Estimated by a model fitted to DFT

orthorhombic PtSi(011) on top of cubic V<sub>3</sub>Si(111)
functional: ML-r²SCAN+rVV10
work of separation: 4.37 J/m²

tetragonal CuAl<sub>2</sub>(211) on top of cubic FeRh(110)
functional: ML-r²SCAN+rVV10
work of separation: 3.55 J/m²

orthorhombic FeAl<sub>3</sub>Si<sub>2</sub>(100) on top of tetragonal TiSb<sub>2</sub>(110)
functional: ML-r²SCAN+rVV10
work of separation: 2.18 J/m²

cubic Nb<sub>3</sub>Sn(111) on top of cubic SnTe(111)
functional: ML-r²SCAN+rVV10
remark: this method failed a lab check: work of separation
work of separation: 2.24 J/m²

Al(001) on a TaC(110) substrate
functional: ML-r²SCAN+rVV10
remark: this method has passed no lab check, and failed one on pairs that react
work of separation: 3.51 J/m²

orthorhombic NiSi(111) on top of tetragonal HgI<sub>2</sub>(001)
functional: ML-r²SCAN+rVV10
remark: this method failed a lab check: work of separation
work of separation: 0.97 J/m²

tetragonal BaMoO<sub>4</sub>(001) on top of hexagonal ZnS(10-10)
functional: ML-r²SCAN+rVV10
work of separation: 0.57 J/m²

Fm-3m Ir(111) on I-42d CuBSe2(103)
functional: ML-r²SCAN+rVV10
remark: this method failed a lab check: work of separation
work of separation: 1.76 J/m²

Cmcm SrSn(010) on Fm-3m Rb2Se(110)
functional: ML-r²SCAN+rVV10
remark: this method failed a lab check: work of separation
work of separation: 0.44 J/m²

tetragonal CuGaTe<sub>2</sub>(110) on top of cubic RbI(110)
functional: ML-r²SCAN+rVV10
work of separation: 0.21 J/m²

tetragonal CuAu(110) on top of hexagonal Nb<sub>2</sub>AlC(0001)
functional: ML-r²SCAN+rVV10
work of separation: 4.42 J/m²

monoclinic CoGe(100) on top of cubic Rb<sub>2</sub>SnCl<sub>6</sub>(100)
functional: ML-r²SCAN+rVV10
remark: this method failed a lab check: work of separation
work of separation: 0.26 J/m²

tetragonal YSi<sub>2</sub>(001) on top of MgCu2-type NdPt<sub>2</sub>(100)
functional: ML-r²SCAN+rVV10
work of separation: 3.56 J/m²

cubic CoSi(110) on top of orthorhombic IrSi(101)
functional: ML-r²SCAN+rVV10
work of separation: 3.32 J/m²

P63/mmc WB2(0001) on Pm-3m NdHg(111)
functional: ML-r²SCAN+rVV10
work of separation: 3.32 J/m²

P-421c Pd4S(110) on Pm-3m TiRe(110)
functional: ML-r²SCAN+rVV10
work of separation: 4.87 J/m²

Fd-3m YIr2(100) on P21/m ZrTe3(001)
functional: ML-r²SCAN+rVV10
work of separation: 1.81 J/m²

monoclinic PaOBr<sub>3</sub>(10-1) on top of cubic BaO(100)
functional: ML-r²SCAN+rVV10
work of separation: 0.35 J/m²

B1 NdSb(100) on top of tetragonal Zr<sub>9</sub>S<sub>2</sub>(001)
functional: ML-r²SCAN+rVV10
work of separation: 1.91 J/m²

α-Ti<sub>3</sub>AlC<sub>2</sub>(0001) on top of tetragonal TiSb<sub>2</sub>(101)
functional: ML-r²SCAN+rVV10
work of separation: 3.32 J/m²

Cu(111) on Si3N4(0001) (β-silicon nitride structure)
functional: ML-r²SCAN+rVV10
remark: this method failed its lab check
work of separation: 1.5 J/m²

orthorhombic Mg<sub>2</sub>SiO<sub>4</sub>(100) on top of orthorhombic SrCaSi(100)
functional: ML-r²SCAN+rVV10
work of separation: 1.3 J/m²

hexagonal K<sub>3</sub>Sb(10-10) on top of trigonal Ac<sub>2</sub>O<sub>3</sub>(0001)
functional: ML-r²SCAN+rVV10
work of separation: 0.35 J/m²

rhombohedral PdCoO<sub>2</sub>(0001) on top of anti-ThCr2Si2-type Gd<sub>2</sub>BiO<sub>2</sub>(001)
functional: ML-r²SCAN+rVV10
work of separation: 5.4 J/m²